amorphous Si59Al24B17 oxide by ML-r2SCAN+rVV10 (remark: a learned potential made the glass) -> dens. 2.26 g cm⁻³
Ca₃U₄NiO₁₆ in Cmme, #67 by ML-r2SCAN -> elastic shear modulus 57 GPa
InAs₀.₈₇₅Sb₀.₁₂₅/Al₀.₀₆₂₅Ga₀.₉₃₇₅Sb heterojunction grown on InP(001) by ML-HSE06 + SOC (remark: this method failed a lab check) -> conduction-band offset (second layer minus the first layer) 1.02 eV
Ba₂Ti₂Ga₂Au₂S₉ in C2/m, #12 by ML-r2SCAN -> formation energy per atom -1.31 eV per atom